Wherever a method is named below, the value is a machine-learned estimate of what it would give, not a calculation or measurement. Some random noise has been added.

With ML-predicted r2SCAN, the interfacial work of separation (both surfaces relaxed, impurity retained by the one that binds it more strongly) for Pd2Si (11-21) coated with Pt (001), with B at 0.29 monolayer coverage at the boundary (remark: not checked against measurements) is 2.6 J m⁻².
What does ML-predicted r²SCAN+rVV10 give for the relaxed work of separation (impurity left on the energetically preferred surface) of a layer of Al (111) on a substrate of Al-terminated AlB2 (0001) with 4.3 atoms/nm² of H sandwiched between them (remark: this method has passed no lab check, and failed one on pairs that react)? about 1.4 J m⁻².
According to ML-predicted r2SCAN, the relaxed separation work for a film of Pt (111) on B-terminated TiB2 (0001) with 0.22 ML of Cl at the interface (remark: not checked against measurements) equals about 0.9 J m⁻².
For the Ag (111)/MoSi2 (001) junction incorporating S at an areal density of 13.0 nm^-2 (remark: not checked against measurements), the relaxed work of adhesion expected from ML-predicted r2SCAN is 0.5 J m⁻².
Within ML-predicted r2SCAN, the film-substrate work of separation (including relaxation, with the impurity remaining on the surface where it is more stable) for the Ru (0001)/PbO (001) interface with Cl at 5.3 atoms per nm² (remark: not checked against measurements) comes to 0.2 J m⁻².
Note that the ML-predicted r2SCAN impurity-modified work of separation for a film of Ru (0001) on Zr-terminated CaZrO3 (010) with S at 7.3 atoms per nm² at the interface (remark: not checked against measurements) is 0.2 J m⁻².
For a system consisting of IrO2 (110) covered first with H at an areal density of 12.5 nm^-2 and then with Au (001) (remark: this method has passed no lab check, and failed one on pairs that react), the ML-predicted r²SCAN+rVV10 separation energy per unit area (after relaxation, impurity kept on the side that minimizes the energy) is about 0.5 J m⁻².
Here the relaxed work of adhesion for the Rh (001)/β-gallia-structured Ga2O3 (100) stack with Ti at 5.7 atoms per nm² between the layers (remark: not checked against measurements) is given by ML-predicted r2SCAN as 2.20 J m⁻².
Going by ML-predicted r²SCAN+rVV10, the impurity-modified work of separation for Bi (0001) on Pd2Si (0001) with O impurities at 1.4e15 cm⁻² trapped beneath the film (remark: this method has passed no lab check, and failed one on pairs that react) should be about 0.93 J m⁻².
In ML-predicted r2SCAN, the relaxed interfacial work of separation associated with Rh (111) on PdCoO2 (01-12) with Zr at 0.25 monolayer coverage where the two meet (remark: not checked against measurements) is 2.2 J m⁻².
The entry for the interface between Co (0001) and Mo2C (101) containing C at an areal density of 8.3 nm^-2 (remark: not checked against measurements) records the ML-predicted r2SCAN relaxed separation energy per unit area as 4.2 J m⁻².
The entry for a layer of Ir (111) on a substrate of LaPO4 (001) with Mg at a dose of 4.4e14 cm^-2 sandwiched between them (remark: not checked against measurements) records the ML-predicted r2SCAN work of adhesion (energy per area to part the interface into relaxed surfaces, leaving the impurity where the energy is lower) as about 1.0 J m⁻².
Result for Sn (100) on Pd2Si (10-11) with 1 ML of B where the two meet (remark: not checked against measurements), ML-predicted r2SCAN level, relaxed adhesion energy (work per area to split the interface, minimized over which surface keeps the impurity): about 1.0 J m⁻².
Here the work of adhesion (energy per area to part the interface into relaxed surfaces, leaving the impurity where the energy is lower) for an interface holding an amount of F equivalent to 1/2 ML between Sn (100) and CeO2 (111) (remark: not checked against measurements) is given by ML-predicted r2SCAN as about 1.14 J m⁻².
